Properties predicted by machine learning for real and hypothetical materials.

With ML-r²SCAN, we obtain for CsSn2Sr2Ca2H5S4 (space group I4/mmm) an estimated band gap of 0.90 eV.
Calculations on tetragonal SnPt2MgBa (space group #119) with ML-r²SCAN yield an estimated band gap of 0.00 eV.
Calculations on a (131) slab of orthorhombic AgCs2N3O6F18 (space group #63) with ML-RPBE yield an adsorption energy of CO by RPBE of -0.22 eV.
Calculations on the InxAl1−xSb (x = 0.3125)–ZnTe heterointerface on MgSe0.3125Te0.6875(001) with ML-HSE06 with spin–orbit coupling (remark: this method failed a lab check) yield a hole barrier from the first layer into the second of 0.42 eV.
With ML-r²SCAN, we obtain for the Au5Sn/InAlAs2(001) metal-semiconductor junction an interface energy of 0.28 J/m².
With an ML model of a dielectric-dependent hybrid with spin–orbit coupling, we obtain for the K0.5Na0.5Ta0.5Sb0.5O3–CaHfxGe1−xO3 (x = 0.75) heterointerface on La0.5Y0.5Sc0.75Lu0.25O3(001) (remark: this method failed a lab check) an electron barrier from the first layer into the second of 1.68 eV.
With ML-r2SCAN+rVV10, we obtain for Ca3GaCuSiH6 (space group P2) a mean lattice thermal conductivity with one isotope of each element at 300 K by the Boltzmann equation in r2SCAN of 2.32 W/(m K).
With ML-r²SCAN, we obtain for a (210) slab of cubic ZnSc3N (space group #221) a surface energy of 1.84 J/m2.
With ML-r2SCAN+U, we obtain for orthorhombic NiPr2RaO5 (space group #71) a shear modulus of 62 GPa.
Calculations on tetragonal Ti5Se4(100) on top of cubic perovskite KMgH3(110) with ML-r2SCAN+rVV10 with HSE06 band edges (remark: this method failed a lab check) yield an electron barrier of 0.66 eV.
With ML-r²SCAN, we obtain for tetragonal Ga2PdSc2 (space group #127) a plasma frequency of 3.43 eV.
Calculations on Sr2Si2As2OF2 (space group Fmm2) with ML-r²SCAN yield a mean linear thermal expansion at 300 K of 11.6 ppm/K.
Calculations on CsMn2Br5 (space group P21/m) with ML-r2SCAN+rVV10 (remark: without LO-TO splitting) yield a highest zone-center phonon of 230 cm-1.
Calculations on monoclinic Cr3Hf3Li2NaS12 (space group #10) with ML-r²SCAN yield a mean linear thermal expansion at 300 K of 15.2 ppm/K.
With ML-GGA-PBEsol, we obtain for monoclinic Fe12Co8Ge3Os (space group #15) a resistivity at 300 K of 16.3 μΩ cm.
Calculations on bilayer Nb3WSe8 with ML-r2SCAN+rVV10 (remark: this method failed a lab check) yield a work of separation of 0.371 J/m².
With ML-r²SCAN, we obtain for the ScIr/6H-SiC(0001) metal-semiconductor junction an interface energy of 1.69 J/m².
Calculations on the InxGa1−xAs (x = 0.875)–In0.6875Ga0.3125As0.5P0.5 heterointerface on InP(001) with ML-HSE06 with spin–orbit coupling (remark: this method failed a lab check) yield a hole barrier from the first layer into the second of 0.29 eV.
Calculations on a (110) slab of cubic GaP (space group #216) with ML-r2SCAN+rVV10 yield an ionization potential of 5.55 eV.
With ML-r2SCAN+rVV10, we obtain for orthorhombic Gd3NbO7(010) deposited on cubic spinel ZnAl2S4(100) (remark: this method failed a lab check) a work of separation of 1.53 J/m².
With ML-r2SCAN+rVV10, we obtain for As10Ge16Se74 glass (remark: a learned potential made the glass) a Young's modulus of 13.1 GPa.
With ML-r2SCAN+rVV10, we obtain for Al0.49La0.26Si0.13B0.12O1.565 glass (remark: a learned potential made the glass) a formation energy of -3.28 eV/atom.
With ML-r2SCAN+rVV10, we obtain for the B_N–N_B double antisite in monoclinic C12H13BN8 (space group #4) (charge: 0) an energy to exchange two nearby atoms of 2.37 eV.
With ML-r²SCAN, we obtain for Mg15Sc4Mn4N11 (space group Fmmm) a bulk modulus of 94 GPa.